About these data: all values are estimated by a machine-learned model of the named method and are neither calculated nor measured. Some random noise has been added.

Within the estimated r²SCAN approximation, the relaxed work of separation (cost per unit area of detaching the film, with the impurity on the more favourable face) for NiAl(110) deposited over sulfur at 13.0 atoms per nm² on WB(112) (remark: not checked against measurements) takes the value 1.7 J m-2.
In this work, the best-site segregation energy for substitutional magnesium at the Si(100) face beneath a layer of Ni3Ge (Cu3Au type) (remark: an idealized interface) at the estimated r²SCAN level is about -3.4 eV.
If you need the interstitial-to-cluster binding energy for the defect in Si-I made by adding hafnium at an interstitial site to a single Sb3V defect (remark: all defects neutral), estimated HSE06 gives about 2.29 eV.
Estimated r²SCAN predicts the segregation energy (dopant energy at the best interface site minus that inside the semiconductor) for nitrogen substituting for Si at the interface of Si(111) with an overlayer of ZrCu5 (remark: an idealized interface) to be -2.9 eV.
Within estimated HSE06, the binding energy of the complex (energy cost of separating the pair) for neutral defects for the Ca_Al–H_O center in alpha-Al2O3 (R-3c) comes to 1.5 eV.
Estimated r²SCAN separation energy per unit area (after relaxation, impurity kept on the side that minimizes the energy) for Sn(100) deposited over carbon at 10.0 atoms per nm² on CoSi2(110) (remark: not checked against measurements): about 0.7 J m-2.
For the Ru(0001)/LaAlO3(10-14) boundary decorated with aluminum impurities at 6.6e14 cm⁻² (remark: this method failed a lab check: a work of adhesion's change between two substrates), we find the estimated r2SCAN+rVV10 separation energy per unit area (after relaxation, impurity kept on the side that minimizes the energy) to be 1.6 J m-2.
Going by estimated r²SCAN, the impurity-modified work of separation for a film of Fe(110) on Sn-terminated Zr2SnC(0001) with 8.0 hydrogen atoms per square nanometre at the interface (remark: not checked against measurements) should be 2.14 J m-2.
Estimated HSE06 pair binding energy (neutral defects, > 0 is attractive) for a substitutional W atom adjacent to a H interstitial in diamond (carbon): 3.6 eV.
For a system consisting of the B_Si substitutional defect at the boundary between SiGe(100) and a film of NbSi2 (remark: an idealized interface), the estimated r²SCAN best-site segregation energy is about -0.7 eV.
Method: estimated HSE06; property: pair binding strength (energy by which the neutral pair lies below its separate neutral constituents); structure: a pair of adjacent defects in single-layer MoTe2 comprising a single nickel adatom and an extra sodium atom on the monolayer; value: 1.2 eV.
Density functional theory with estimated HSE06 puts the Eb (isolated defects minus complex) for neutral pair from neutral constituents for the Cl-Ga pair (Cl_{i}–Ga_{Ge}) in Ge at 0.81 eV.
Based on estimated HSE06, the Eb (positive = bound) for neutral pair from neutral constituents for Co on Ge's site next to interstitial N in zinc-blende SiGe (F-43m, an ordered alloy) is estimated at 1.4 eV.
For a system consisting of a defect pair of a B interstitial and Zr incorporated on the Ge sublattice in zinc-blende SiGe (an ordered alloy), the estimated HSE06 pairing energy (energy cost of separating the pair) for neutral pair from neutral constituents is about 1.7 eV.
At the estimated HSE06 level, the binding energy (positive if they attract) (between neutral defects) for the complex formed by an Ag dopant on an Al site and a Si dopant on an Al site in corundum (Al2O3) is 6.06 eV.
